1. tetragonal Ta4VIr5 (space group P4/mmm, tetragonal): ML-r2SCAN meta-GGA ε″ (interband, 0.5 eV) 54
2. tetragonal Li12Au3In (space group I41md, tetragonal): ML-r2SCAN meta-GGA ε″ (interband, 0.5 eV) 102